Learned estimates of DFT results for real and hypothetical materials (not first-principles results):

With ML-HSE06, we obtain for MnRbO3F2 (Cmcm) an optical anisotropy Δn of 0.229.
With ML-r2SCAN, we obtain for Bi2As2O5S (P-1) an optical anisotropy Δn of 0.217.
Calculations on Sc2WN4 (scandium tungsten nitride) (Pca21) with ML-r2SCAN yield an optical anisotropy Δn of 0.157.
Calculations on CsDyGeS4 (P212121) with ML-r2SCAN and r2SCAN+rVV10 yield an optical anisotropy Δn of 0.248.
With ML-HSE06, we obtain for gamma-Ca3P2O8 an optical anisotropy Δn of 0.010.
With ML-HSE06, we obtain for As2OS2 (C2/m) an optical anisotropy Δn of 0.728.
With ML-HSE06, we obtain for Ba2PdN2 (I4/mmm) an optical anisotropy Δn of 0.630.
Calculations on KAs4F13 (I4/m) with ML-HSE06 yield an optical anisotropy Δn of 0.028.